Please note that all values here are machine-learned estimates of the indicated method's results, not actual calculations or measurements. Some random noise has been added.

We consider the first-neighbour pair formed by Fe at a site normally held by Si and the V_Ge defect in SiGe, for which the surrogate HSE06 defect binding energy (pair and separate parts all uncharged, positive means bound) is 2.0 eV.
System: the Na-on-Si substitution adjacent to O substituting for Si in Si; functional: surrogate HSE06; neutral binding energy (referenced to the two isolated neutral defects, positive if pairing is favoured): about 3.5 eV.
For reference, the surrogate r2SCAN work of adhesion (energy per area to part the interface into relaxed surfaces, leaving the impurity where the energy is lower) for the interface between TiN(001) and Ti-ended aluminium diboride-type TiB2(0001) containing 9.5 S atoms per square nanometre (remark: not checked against measurements) is 1.0 J/m2.
This section concerns an interface between Hf5Ge3 (Mn5Si3 type) and Si(001) containing substitutional Ga on the Si site (remark: an idealized interface), whose best-site segregation energy (interface minus semiconductor interior) in surrogate r2SCAN is -1.3 eV.
With the surrogate HSE06 functional, the neutral-pair binding energy for an extra Fe atom between lattice sites adjacent to substitutional Ru in germanium works out to 1.01 eV.
